compound & symmetry & method & average electron effective mass [mₑ] \\
\hline
Zn$_{2}$HfGeO$_{6}$ & R3c, no. 161 & ML-r2SCAN+rVV10 & 0.34 \\
Ta$_{2}$IrPtGaGe & R3m, no. 160 & ML-r2SCAN & 0.35 \\
C$_{15}$H$_{9}$NO$_{3}$ & P-1, no. 2 & ML-r2SCAN+rVV10 & 6.4 \\
ZnMnP2O7 & P-1 & ML-r2SCAN+U & 0.48 \\
Cs$_{3}$NbSe$_{3}$O & R3m, no. 160 & ML-r2SCAN+rVV10 & 1.92 \\
MgAlAsTe & R3m & ML-r2SCAN+rVV10 & 0.220 \\
Cr2F5 & C2/c & ML-r2SCAN & 3.2 \\
Mg$_{2}$HfSnO$_{6}$ (magnesium hafnium tin oxide) & R3, no. 146 & ML-r2SCAN & 0.44 \\
LaYSb$_{2}$O$_{8}$ & P2$_{1}$/m, no. 11 & ML-r2SCAN+U & 0.50 \\
Zr$_{2}$MnNiSb$_{4}$O$_{16}$ & P-1, no. 2 & ML-r2SCAN+U & 0.42 \\
YGa$_{3}$Bi$_{2}$O$_{9}$ (yttrium gallium bismuth oxide) & P2$_{1}$/m, no. 11 & ML-r2SCAN+U & 0.79 \\
Ta$_{2}$CuBi$_{4}$I$_{2}$O$_{17}$ & Pmn2$_{1}$, no. 31 & ML-r2SCAN+rVV10 & 4.1 \\
PbUO$_{4}$ (lead uranium oxide) & C2/c, no. 15 & ML-r2SCAN & 17.3 \\
C$_{3}$H$_{6}$N$_{4}$O & P2$_{1}$/c, no. 14 & ML-r2SCAN+rVV10 & 5.2 \\
BaEr2Se4 & Pnma & ML-r2SCAN+rVV10 & 0.46 \\
SiB$_{2}$P$_{2}$H$_{9}$Br$_{2}$ & P4, no. 75 & ML-r2SCAN+rVV10 & 1.22 \\
BaAg$_{2}$SiS$_{4}$ & I222, no. 23 & ML-r2SCAN & 0.29 \\
KRbGe$_{3}$Te$_{11}$ & Pm, no. 6 & ML-r2SCAN & 0.45 \\
KDyV$_{4}$O$_{12}$ (potassium dysprosium vanadium oxide) & C2/c, no. 15 & ML-r2SCAN & 5.2 \\
CsTlZnF$_{4}$ (cesium thallium zinc fluoride) & P2$_{1}$/m, no. 11 & ML-r2SCAN & 0.90 \\
MnSnF$_{6}$ (manganese tin fluoride) & Cmme, no. 67 & ML-r2SCAN+rVV10, without spin-orbit coupling, over all directions & 0.62 \\
Ti$_{11}$Mn$_{2}$Cr$_{2}$CuO$_{26}$ & P2$_{1}$/c, no. 14 & ML-r2SCAN+U & 10.8 \\
CuIBr & P-1, no. 2 & ML-r2SCAN+rVV10 & 1.93 \\
Na2B4O7 & P-1 & ML-r2SCAN & 0.62 \\